A fitted model's guesses for known or invented materials (not calculations):

TlIn₁₁Hf₂(BO₃)₁₄ (R-3, No. 148)
functional: ML-r²SCAN
estimated band gap Eg: 2.9 eV

Li₂CaZrO₄ (I-42m, No. 121), Zr_Li defect
functional: ML-r2SCAN with HSE06 band edges
remark: further charges may be stable
charge-state transition level (+1/0) referenced to the VBM: 5.0 eV

Ti₄AuGaN₂ (P-6m2, No. 187), neutral V_N defect, N-rich
functional: ML-r²SCAN
formation energy: 4.6 eV

amorphous phosphorus oxynitride (PO₁.₅₇₉N₀.₆₁₄)
functional: ML-r2SCAN+rVV10
remark: a learned potential made the glass
modulus of elasticity in tension: 84 GPa

junction between strontium zirconate and lead metagermanate grown on K₀.₅Ag₀.₅Ta₀.₂₅Nb₀.₇₅O₃(001)
functional: an ML model of a dielectric-dependent hybrid with spin–orbit coupling
remark: this method failed a lab check
conduction band lineup (PbGeO₃ measured from SrZrO₃): -3.7 eV

MgRhIrS₄ (Imma, No. 74)
functional: ML-r²SCAN
hole effective mass: 1.6 mₑ

ThGeSe (I4/mmm)
functional: ML-PBEsol with spin–orbit coupling
intrinsic resistivity at 300 K: 25 μΩ·cm

MgScAlO₄ (P4₁22, No. 91)
functional: ML-r2SCAN+U
hole effective mass: 3.2 mₑ

Ta3Sn on AlGaN2(000-1)
functional: ML-r²SCAN
specific interfacial energy: 0.4 J m-2

junction between LaAl₀.₂₅Y₀.₇₅O₃ and SrZr₀.₂₅Sn₀.₇₅O₃ grown on PbZr₀.₂₅Sn₀.₇₅O₃(001)
functional: an ML model of a dielectric-dependent hybrid with spin–orbit coupling
remark: this method failed a lab check
valence band lineup (LaAl₀.₂₅Y₀.₇₅O₃ measured from SrZr₀.₂₅Sn₀.₇₅O₃): 0.6 eV

Nb3AlAs4 (P-43m), Al migration by the interstitial mechanism, charge: 3, path: the easiest
functional: ML-r2SCAN+rVV10 on a learned potential's paths
migration energy barrier: 0.7 eV

GaNbVO₆ (P4₂nm, No. 102)
functional: ML-r2SCAN+U
hole effective mass: 10 mₑ